Output of a DFT surrogate for possibly hypothetical materials.

ML-r2SCAN+rVV10 with HSE06 band edges run on RbCl(100)/SnO2(100) heterointerface, coincidence cell 3 finished: valence-band edge of RbCl above that of SnO2 = 0.53 eV
ML-r2SCAN+rVV10 with HSE06 band edges run on MgO(100)/AgCoO2(0001) heterointerface, coincidence cell 2 finished: valence-band edge of MgO above that of AgCoO2 = -2.60 eV
ML-r2SCAN+rVV10 with HSE06 band edges run on ScNiSb(110)/SrBi2O4(100) heterointerface finished: valence-band edge of ScNiSb above that of SrBi2O4 = 3.19 eV
ML-r2SCAN+rVV10 with HSE06 band edges run on SrF2(111)/RbPrSe2(10-14) heterointerface, coincidence cell 2 (remark: 4f levels left out) finished: valence-band edge of SrF2 above that of RbPrSe2 = -4.88 eV